Estimates, from a fitted model

Each compound, then its ML-estimated band gap [electronvolts]
KSeO3F 4.95
Ag3VS0.6O3.4 1.69
Co0.5Fe0.5TeO4 (P21/c) 2.12
Te0.99Pd0.08N0.01O1.99 2.31
LaMn0.51Ga0.49O3 1.47
Ba2P4(TeO6)3 4.60
NdAgPbS3 1.70
Cu3MgTa2O9 2.52
CuIn0.97Ga0.03S2 1.51
Sr3MoO6 2.84
B4Sb 2.32
Fe2AlP3O12 (P63/m) 3.17
Na2Cd(SiS3)2 3.26
Sn0.96In0.04O2 3.89
F0.2Cl0.8 3.35
Li0.97Rb0.03MgAsO4 5.69
NaLi3Zn3Se5 2.69
Cs2Na0.2Li0.8YI6 (No. 14) 3.99
Be0.2Zn0.8Se 3.11
KGaP4S12 3.00
Sr3SC 1.15
Mn0.9Co0.1HO2 1.77
GaSb0.6P2.4O9 5.18
ZnAl0.99Ga1.01O4 5.48